Estimated by a model fitted to DFT

Q: What does estimated HSE06 give for Se on Si's site next to interstitial Cu in Si-I?
A: The binding energy (Fermi level at the conduction band's bottom) is 0.78 eV.

Q: What does estimated HSE06 give for Nb substituting for Ga with Sn occupying one In site as its nearest neighbour in crystalline InGaZnO4, with Ga and Zn ordered in rows?
A: The energy lowering upon pairing, Nb_Ga(+2) + Sn_In(+1) → Nb_Ga–Sn_In(+3) is -0.52 eV.

Q: What does ML-HSE06 give for the 1NN complex of substitutional Al on the Ga site with a single As atom replacing O in β-Ga2O3?
A: The binding energy of the +5 complex is 0.14 eV.

Task: estimate the ML-estimated HSE06 result for an As_N substitution paired with an extra, interstitial Cl atom in wurtzite AlN.
Answer: pair binding energy (As_N(+1) + Cl_i(+1) → As_N–Cl_i(+2)) 0.22 eV

Task: estimate the ML-predicted HSE06 result for a complex of aluminum substituting for carbon and a Zr_C substitution in cubic diamond (C).
Answer: energy lowering upon pairing, Al_C(0) + Zr_C(+1) → Al_C–Zr_C(+1) 3.04 eV

Task: estimate the surrogate HSE06 result for the Zn_Ga-O_i complex in zinc-blende GaAs.
Answer: pair binding energy for a Fermi level at mid-gap 0.03 eV

Q: What does surrogate HSE06 give for the first-neighbour pair formed by a single Mg atom replacing In and Li on the In sublattice in zinc-blende InP [F-43m]?
A: The energy lowering upon pairing, Li_In(-1) + Mg_In(-1) → Li_In–Mg_In(-2) is -0.14 eV.

Task: estimate the ML-predicted HSE06 result for substitutional Sn on the Cu sublattice beside Nb in place of one Cu atom in Cu2O [Pn-3m].
Answer: binding energy (positive if they attract) (Fermi level at mid-gap) 0.11 eV

Q: What does surrogate HSE06 give for the first-neighbour pair formed by the Cl-on-O substitution and a single N atom replacing O in alpha-quartz GeO2?
A: The binding energy associated with Cl_O(+1) + N_O(0) → Cl_O–N_O(+1) is 0.27 eV.

Q: What does estimated HSE06 give for one Li atom in an interstitial position with a single Sc atom replacing Hf as its nearest neighbour in polar orthorhombic HfO2 [Pca21]?
A: The binding energy associated with Sc_Hf(-1) + Li_i(-1) → Sc_Hf–Li_i(-2) is 0.1 eV.

Q: What does ML-HSE06 give for a complex of Zn substituting for Ti and one B atom in place of a host Sr atom at nearest-neighbour separation in tetragonal SrTiO3 [I4/mcm]?
A: The binding energy (positive if they attract) (Fermi level at mid-gap) is 0.33 eV.

Task: estimate the surrogate HSE06 result for Mg on Si's site next to O on Si's site in 4H-SiC [P63mc].
Answer: fixed-charge binding energy for Mg_Si(-2) + O_Si(+1) → Mg_Si–O_Si(-1) 1.79 eV